Estimated by a model fitted to DFT

ML-predicted r²SCAN+rVV10 run on hexagonal Zr₅Si₃(10-11)/tetragonal MnGa(001) stack finished: work of separation = 3.2 J/m^2
ML-predicted r²SCAN+rVV10 run on cubic YPt₂(100)/cubic CuAu₃(110) stack finished: work of separation = 3.3 J/m^2